AlRhCa2O5 in Cmc2_1 / ML-r²SCAN shifted to the HSE06 gap / n (E ∥ c, λ = 589 nm) 2.1
Fm-3m TiN(100)/Pm-3m YPd3(111) / ML-r²SCAN+rVV10 / closest atomic contact across the interface 2.2 Å
FeNiCa2Si4O12 in C2, at T = 300 K / ML-r²SCAN+U / median free path ℓ of the phonons that carry heat 23 nm
V2SnPbO8 in C2/c, at T = 300 K / ML-r2SCAN / constant-volume volumetric heat capacity ρc_v 2.2 MJ/(m³ K)
C5H4ClNO in Fdd2 / ML-r²SCAN+SOC / conduction-band spin-splitting coefficient α 0.039 eV Å
Y4SbTe2S in P2/m / ML-r²SCAN+rVV10 / absorptive part of the interband relative permittivity at 0.75 eV 20
Mo2Tl5S4Br9 in Immm / ML-r²SCAN+rVV10 / formation energy with SOC -0.8 eV/atom
Al2BiLa2 in P4/mbm / ML-r2SCAN / reflectance at a wavelength of 633 nm 56 %
Pd2Rh6Co in C2/m / ML-r2SCAN / rms band velocity at the Fermi level 2.9 ×10⁵ m/s
Sr4SiP4 in P-1 / ML-r²SCAN+SOC / valence-band spin-splitting constant 0.000 eV Å
Al0.625Ga0.375As/In0.375Ga0.625As on GaAs(001) / ML-HSE06+SOC / estimated bandgap of In0.375Ga0.625As 0.8 eV
Sc2O6Se in Ccce, at T = 300 K / ML-r2SCAN / percentage contribution of four-phonon processes to the scattering of heat-carrying phonons 11
La2FeO6 in P-31m / ML-r²SCAN+U / reflectance at a wavelength of 450 nm 23 %
Y6Co16Ge7 in Fm-3m / ML-r2SCAN / largest gap in the phonon spectrum 1 cm⁻¹
K3GdSi2O7 in P63/mmc / ML-r²SCAN+SOC / valence-band spin-splitting constant 0.000 eV Å
HgSn2CdSr2Se8 in Pbam / ML-r²SCAN+rVV10 shifted to the HSE06 gap / energy at which direct absorption first reaches 1 per micrometre 1.6 eV
YbTa6Mn3Ga4Pd in P31m / ML-r2SCAN / L* (CIELAB colour) 78
NbNi5Ti6 in P-1 / ML-r2SCAN / degree of spin polarization of the current -2 %
Ir3NiSc2Sb4 in P-4m2 / ML-r2SCAN / rms band velocity at the Fermi level 3.9 ×10⁵ m/s
Sn2Cu2ScY in P3m1 / ML-r2SCAN / bulk modulus B 87 GPa
Ba2YGe in Amm2 / ML-r2SCAN / elastic stiffness constant C66 20 GPa
Ni4Sc2Ge2SbAs in R3m / ML-r2SCAN / reflectance at a wavelength of 550 nm 45 %
GaMnY3S7 in R3 / ML-r²SCAN and HSE06 / elastic stiffness constant C12 41 GPa
C10H7ZnS in Cmc2_1 / ML-r²SCAN+rVV10 / elastic stiffness constant C66 7 GPa